Estimates, from a fitted model

For each compound: ML-estimated room-temperature thermal conductivity [W m⁻¹ K⁻¹]; ML-estimated enthalpy of formation [eV/atom]; ML-estimated shear modulus [GPa]
Si0.06Ge0.94: 15.3 -0.03 51
W0.96Mo0.04C1.007: 103 -0.22 301
AsNBrF: 1.30 -0.54 6.0
KAsS2: 1.51 -0.73 8.0
Cu3NbS3.95Se0.05: 3.86 -0.71 25.3
KNbSb: 5.3 -0.36 18.3
RbGa2Cl7: 0.78 -1.6 5.7
MgTa2Br12: 0.63 -1.1 6.3
NaSbO2: 2.82 -1.7 20.2
Cu0.88Ag0.1In0.99Ga0.01Te2: 2.58 -0.32 19.0
HfZnGe2O7: 4.47 -2.4 53
Ti2.1Nb0.9N1.29: 28.0 -1.2 110
CePS: 2.16 -1.8 45.8
Li2CoGeS4: 3.64 -0.9 20.7
Mn3SnO: 4.10 -0.71 45.8
Ge0.664Sn0.166Zn0.155S2: 2.02 -0.49 14.6
Si3KP4: 7.2 -0.42 24.1
Ba5SrMn3O12: 1.45 -2.7 49.4
AgLuTe2: 0.95 -1.0 21.4
Rb8GeSe6: 0.66 -1.2 7.3
NaBe4P3: 9.2 -0.47 41.4
CsZnF3: 2.01 -2.9 23.0
BeCr2Se4: 3.56 -0.79 38.6
ZrSiS4: 2.85 -1.3 24.5